Estimated by a model fitted to DFT

tetragonal CaHCl(001) deposited on chalcopyrite MgGeP2(001) by estimated r2SCAN+rVV10 => interfacial work of separation 0.3 J/m²
tetragonal TaO2(101) deposited on hexagonal Be(10-10) by estimated r2SCAN+rVV10 => interfacial work of separation 2.2 J/m²
C40 TaGe2(0001) deposited on cubic Nb3Ge(111) by estimated r2SCAN+rVV10 => interfacial work of separation 3.6 J/m²
TiN(001)/V-terminated VB2(0001) interface by estimated r2SCAN+rVV10 (remark: this method has passed no lab check, and failed one on pairs that react) => interfacial work of separation 3.2 J/m²